ML-r²SCAN predicts that a neutral Dy vacancy in Dy2Mo3Si4 [I4/mmm] (Dy-rich) has a ΔEf of 4.03 eV. ML-r2SCAN+rVV10 gives Sb3Se4 in bilayer form (remark: this method failed a lab check) a work of adhesion of 0.335 J/m2. ML-r2SCAN+rVV10 predicts that tetragonal Ir3Si(001)/cubic SrTiO3(110) (remark: this method failed a lab check) has an interfacial work of separation of 1.69 J/m2. ML-r2SCAN+rVV10 with HSE06 band edges predicts that a cubic CaO(100)/cubic InP(110) junction, coincidence cell 2 has a band offset VBM(CaO) − VBM(InP) of -1.42 eV.